Rough figures, taken from calculations and perturbed at random

formula	symmetry	case	method	remark	result
silicon	-	single F interstitial and substitutional Zn on the Si site side by side	approximate HSE06	-	0/-1 level below the conduction band minimum 0.48 eV
wurtzite ZnO	P63mc	S_O substitution beside Cu in place of one Zn atom	approximate HSE06	Cu_Zn–S_O can rearrange into a lower defect	pair binding energy (Cu_Zn(+1) + S_O(0) → Cu_Zn–S_O(+1)) 0.56 eV
cuprite Cu2O	-	N_O-V_Cu pair	approximate HSE06	the host may rearrange around v_Cu(0)	binding energy (positive if they attract) (Fermi level at the valence band's top) 0.02 eV
monoclinic HfO2	-	C on O's site next to C on O's site	approximate HSE06	a level of C_O–C_O may be missing	binding energy of the complex formed via C_O(-1) + C_O(-1) → C_O–C_O(-2) 2.43 eV
MgO	Fm-3m	F_O substitution	approximate HSE06	at or just beyond a band edge in HSE06	transition level above valence band (+1/-1) 6.66 eV
ZrO2	-	Cl in interstitial configuration with charge +1, tetragonal	approximate r2SCAN	r2SCAN's barrier changed by -1.27 eV from the smaller supercell to the larger, so it may not be converged in the cell's size; With this defect the whole of the smaller supercell can distort from the tetragonal structure, and fall in r2SCAN by 1.2 eV	migration energy (within the (0 0 1) plane) 1.01 eV
GaAs	F-43m	interstitial Zr atom in the +1 charge state, zinc-blende, unpaired electrons: 3	approximate r2SCAN	If the spin changes on the way, to 1 unpaired electrons, the barrier in r2SCAN could be as low as 1.26 eV	migration barrier (in all three dimensions) 2.53 eV
Hf0.5Zr0.5O2 in hafnia's polar orthorhombic form, with Hf and Zr in alternate (001) planes	-	complex of substitutional gallium on the hafnium sublattice and substitutional yttrium on the hafnium sublattice	approximate HSE06	the host may rearrange around Ga_Hf–Y_Hf(0)	association energy for Ga_Hf(0) + Y_Hf(0) → Ga_Hf–Y_Hf(0) 0.45 eV
4H-SiC	P63mc	complex of substitutional P on the C sublattice and S replacing a C atom	approximate HSE06	-	+3/+2 thermodynamic level below the CBM 1 eV
crystalline InGaZnO4, with Ga and Zn ordered in rows	-	Fe_i [+3], unpaired electrons: 5	approximate r2SCAN	-	kinetic barrier to long-range diffusion (along [0 1 0]) 1.17 eV
wurtzite GaN	P63mc	In_Ga substitutional defect with C on the N sublattice as its nearest neighbour	approximate HSE06	-	binding energy at E_F = mid-gap -0.23 eV
ZnTe	F-43m	Al substituting for Zn beside an Al atom occupying a Zn site	approximate HSE06	-	defect-pair binding energy for Al_Zn(+1) + Al_Zn(+1) → Al_Zn–Al_Zn(+2) -0.16 eV